Surrogate-model predictions for known or invented materials.

magnesium aluminum tin phosphide (MgAl2SnP4) (space group Pc) was studied in ML-DFT (r2SCAN), where its mean lattice thermal conductivity with one isotope of each element at 300 K by the Boltzmann equation in r2SCAN equals 24.2 W/(m K).
Within an ML model of a dielectric-dependent hybrid+SOC, the junction between Ba0.5Ca0.5HfO3 and PbSn0.25Ti0.75O3 on a (001) BiSc0.75In0.25O3 substrate (remark: this method failed a lab check) is found to have a hole barrier from the first layer into the second of -1.36 eV.
CaCuSn4Pd12Au2 (space group P3m1) was studied in ML-DFT (r2SCAN), where its energy of formation equals -0.41 eV/atom.
Within ML-r²SCAN with hybrid band edges, the Si0.7Ti0.3O2/3C-SiC insulator-semiconductor interface (remark: a learned potential made the glass; this method failed a lab check) is found to have an electron barrier of 2.10 eV.